Q: What does ML-r2SCAN+U give for Ni4O9Y4 (#15)?
A: The density is 5.95 g/cm³.

Task: estimate the ML-DD-r2SCANH with spin-orbit coupling result for BaO8SrY4 (#26).
Answer: excess of the least direct gap over the band gap by DD-r2SCANH 0.003 eV

Q: What does ML-r2SCAN with HSE06 band edges give for Tm on La's site in La2MgGeO6 (R-3) (remark: further charges may be stable; 4f levels left out)?
A: The transition level below conduction band (0/-1) is 0.58 eV.

Q: What does ML-r2SCAN+SOC give for GeS12Te3Tl2 (#166)?
A: The r2SCAN gap with the coupling is 0.85 eV.

Task: estimate the ML-r²SCAN result for Lu2Al3WS3O6 (P212121).
Answer: predicted least direct gap 2.10 eV

Task: estimate the ML-r2SCAN shifted to the HSE06 gap result for F6K2LaLi (#225).
Answer: Abbe number 94

Task: estimate the ML-r²SCAN result for Ag2TeO4 (C2/m).
Answer: states at Fermi level 0.0480 per eV per atom

Q: What does ML-r²SCAN give for AgNi9Ti2 (#123)?
A: The interband ε2 (2 eV) is 37.4.

Task: estimate the ML-r²SCAN result for Ni8O10SeZn (#62).
Answer: lead of parallel spins over the best other order -91 meV per magnetic atom

Task: estimate the ML-r2SCAN+rVV10 result for BaS(100) [Fm-3m] deposited on Cu2ZnSnS4(100) [I-4].
Answer: interface dipole -1.15 eV

Q: What does ML-r²SCAN give for Ba7Ga4Mn2Rh14SrZn12 (#115)?
A: The Poisson ratio is 0.332.

Q: What does ML-r²SCAN give for Sc8C5F3 (P-4m2)?
A: The density is 3.80 g/cm³.